Estimates for ideal, clean interfaces

Task: estimate the surrogate r2SCAN+rVV10 result for the BaB2Se6(001) (Cmce)/strontium orthovanadate (01-12) (R-3m) interface.
Answer: ideal work of separation (W_sep) 0.4 J/m2

Task: estimate the surrogate r2SCAN+rVV10 result for the bismuth diselenide (10-1) (C2/m)/germanium(111) (Fd-3m) interface.
Answer: ideal work of separation (W_sep) 1.5 J/m2